These calculated values have been blurred a little, so none is exact.

Result for Mg incorporated on Al or In sites at the In0.5Al0.5As/InP(001) heterojunction interface (1.43·10¹⁴ at./cm²), approximate r2SCAN level, partition energy E_part (in In0.5Al0.5As − in InP): about -0.14 eV.
Estimated transfer energy from bulk Si to bulk Ge for Tl replacing Ge or Si at the interface between Ge and the Si(111) substrate (1.95·10¹⁴ at./cm²) (approximate r2SCAN): -0.52 eV.
The approximate r2SCAN prediction for the partition energy E_part (in Al0.5Ga0.5As − in GaAs) of P in place of As at the interface of Al0.5Ga0.5As on GaAs(001) (1.56×10¹⁴ per cm²) is -0.1 eV.
Next is Si0.5Ge0.5 on Ge(001) with a substitutional Sn impurity (Ge or Si site) at the interface (1.55·10¹⁴ at./cm²) (remark: the alloy is an ordered stand-in), where approximate HSE06 puts the partition energy ΔE_part (Si0.5Ge0.5 − Ge) at about 0.12 eV.
For Cu as an interstitial at the interface of In0.5Al0.5As on In0.5Ga0.5As(001) (1.44×10¹⁴ per cm²), the approximate HSE06 partition energy E_part (in In0.5Al0.5As − in In0.5Ga0.5As) is about 0.24 eV.
Note on Br in an interfacial interstitial site of the Si0.75Ge0.25/Si(110) heterostructure (1.19·10¹⁴ at./cm²) (remark: another sort of site lies lower; the alloy is an ordered stand-in): partition energy ΔE_part (Si0.75Ge0.25 − Si) with approximate r2SCAN is -0.21 eV.
We consider Be incorporated on Ge or Si sites at the boundary between the Si0.75Ge0.25 layer and the underlying Si(001) (1.69·10¹⁴ at./cm²) (remark: the alloy is an ordered stand-in), for which the approximate r2SCAN partition energy ΔE_part (Si0.75Ge0.25 − Si) is about -0.4 eV.
Question: For S incorporated on Ge or Si sites at the boundary between the Si0.5Ge0.5 layer and the underlying Si(111) (1.95·10¹⁴ at./cm²) (remark: the alloy is an ordered stand-in), what is the partition energy ΔE_part (Si0.5Ge0.5 − Si) in approximate r2SCAN? Answer: 0.10 eV.
For the partition energy ΔE_part (Si0.75Ge0.25 − Si) for Br in an interfacial interstitial site of the Si0.75Ge0.25/Si(110) heterostructure (1.19·10¹⁴ at./cm²) (remark: another sort of site lies lower; the alloy is an ordered stand-in), the approximate r2SCAN value is 0.0 eV.
If you need the partition energy ΔE_part (Si0.5Ge0.5 − Si) for Be in place of Ge or Si at the interface of Si0.5Ge0.5 on Si(110) (1.19×10¹⁴ per cm²) (remark: the alloy is an ordered stand-in), approximate r2SCAN gives -0.57 eV.
We consider Ga replacing Ge or Si at the interface between Ge and the Si(110) substrate (1.59·10¹⁴ at./cm²), for which the approximate r2SCAN transfer energy from bulk Si to bulk Ge is about -0.52 eV.
Evaluating the partition energy ΔE_part (Si0.5Ge0.5 − Si) for P in place of Ge or Si at the interface of Si0.5Ge0.5 on Si(001) (1.69×10¹⁴ per cm²) (remark: the alloy is an ordered stand-in) with approximate HSE06 gives 0.1 eV.
For Li in an interfacial interstitial site of the GaAs/Ge(110) heterostructure (1.46·10¹⁴ at./cm²), approximate r2SCAN gives the partition energy ΔE_part (GaAs − Ge) as about 0.0 eV.
Modelling substitutional As on Ge or Si sites at the Ge/Si0.25Ge0.75(001) interface (1.59·10¹⁴ at./cm²) (remark: the alloy is an ordered stand-in) with approximate HSE06, one finds that the partitioning energy (bulk Ge minus bulk Si0.25Ge0.75) is 0.10 eV.
For a system consisting of P in place of Ge or Si at the interface of Ge on Si(001) (1.69×10¹⁴ per cm²), the approximate r2SCAN transfer energy from bulk Si to bulk Ge is 0.36 eV.
